Predictions of a model fitted to DFT for possibly hypothetical materials (not simulated directly):

[ML-r²SCAN] potassium manganese sulfide (K2MnS2) in Ibam: Curie Weiss temperature = -774 K
[ML-r²SCAN] intermetallic La2FeNiMo4 in Amm2: Curie Weiss temperature = 69 K